Surrogate-model predictions for known or invented materials:

Task: estimate the ML-r2SCAN+U result for La2CaO4 (I4/mmm).
Answer: effective mass of electrons 0.63 m₀

Task: estimate the ML-r2SCAN+rVV10 result for the P4_2/mnm MoO2(001)/P6_3/mmc Zr(10-10) interface (remark: this method failed a lab check).
Answer: work per unit area to separate the interface into two free surfaces 4.40 J m-2

Q: What does ML-r²SCAN give for the Nd–As exchange defect in NdRu4As12 (Im-3) (charge: 0)?
A: The antisite pair formation energy (nearby sites) is 4.27 eV.

Task: estimate the ML model of a dielectric-dependent hybrid + SOC result for β-Al1.25Ga0.75O3/β-Al0.75In0.25GaO3 on β-In0.25Ga1.75O3(010) (remark: this method failed a lab check).
Answer: band offset VBM(β-Al1.25Ga0.75O3) − VBM(β-Al0.75In0.25GaO3) -0.06 eV

Task: estimate the ML-r2SCAN+rVV10 with HSE06 band edges result for the PtTe–ML GaSe interface (remark: this method failed a lab check).
Answer: Ec − EF at the interface 1.36 eV

Task: estimate the ML-r2SCAN+rVV10 result for monoclinic CsBiO2 (#11) (for T = 300 K).
Answer: lattice thermal conductivity without isotope scattering 1.68 W m-1 K-1

Q: What does ML-r2SCAN+rVV10 give for the Pm-3m NbRh3(111)/I-42d AgAlS2(110) interface (remark: this method failed a lab check)?
A: The work per unit area to separate the interface into two free surfaces is 2.27 J m-2.

Q: What does ML-r²SCAN give for amorphous lanthanum aluminum zirconium oxynitride (Al/(La+Al+Zr) = 0.36, Zr/(La+Al+Zr) = 0.27, N/(N+O) = 0.5) (remark: a learned potential made the glass)?
A: The static dielectric constant is 21.8.

Q: What does ML-r2SCAN+rVV10 give for monolayer PbI2 on Ca2N?
A: The unrelaxed work of adhesion is 2.64 J m-2.

Task: estimate the ML-r²SCAN result for orthorhombic V2CoH6 (#71).
Answer: estimated band-gap energy 0.00 eV

Q: What does ML-r2SCAN+U give for orthorhombic SrFeSi4O10 (#38) (for T = 300 K)?
A: The lattice thermal conductivity without isotope scattering is 1.76 W m-1 K-1.

Task: estimate the ML-r2SCAN+rVV10 with HSE06 band edges result for the Pt(100)–ML PdS2 interface (remark: this method failed a lab check).
Answer: Ec − EF at the interface 0.73 eV

Task: estimate the ML-r²SCAN result for rhombohedral BaGeC (#166).
Answer: ΔHf -0.37 eV per atom

Q: What does ML-r2SCAN+rVV10 give for monoclinic Ba5SeS4 (#12) (remark: without LO-TO splitting)?
A: The highest-frequency Γ mode without LO–TO splitting is 214 cm⁻¹.

Task: estimate the ML-r2SCAN+rVV10 result for Pt3Sn(111) on Nb2C(0001) (anti-CdI2 structure) (remark: this method failed a lab check).
Answer: reversible work per unit area to separate the interface into two free surfaces 4.87 J m-2

Q: What does ML-r2SCAN+rVV10 with HSE06 band edges give for monolayer HfS2 on Mo(111) (remark: this method failed a lab check)?
A: The Ec − EF at the interface is 0.38 eV.